Calculated results with some random noise added

Within approximate DFT-HSE06, a complex of substitutional nitrogen on the oxygen site and substitutional lanthanum on the hafnium site in monoclinic HfO<sub>2</sub> [P2<sub>1</sub>/c, monoclinic] (remark: La_Hf–N_O(+5) may not be converged; the host may rearrange around La_Hf(+2); the host may rearrange around N_O(+6); N_O(+6) may not be converged) is found to have a binding energy (positive if they attract) (Fermi level at the host's own trapped hole's level) of 0.72 eV.